{"formula": "AgAlCoMg", "sg": "P4/nmm", "xc": "ML-r2SCAN", "D(EF) [per eV per atom]": 0.277}